At the ML-DFT (r2SCAN) level, KRuS2 [C2/c, #15] shows a max. atomic moment of 0.8 Bohr magnetons.
At the ML-DFT (r2SCAN) level, Mo2CuAu2 [I4/mmm, #139] shows a max. atomic moment of 0.4 Bohr magnetons.
According to ML-DFT (r2SCAN), Al3Fe6Os2Ru [P4/mmm, #123] has a max. atomic moment of 3.0 Bohr magnetons.
At the ML-DFT (r2SCAN) level, AlSiCr [P4/nmm] shows a max. atomic moment of 1.4 Bohr magnetons.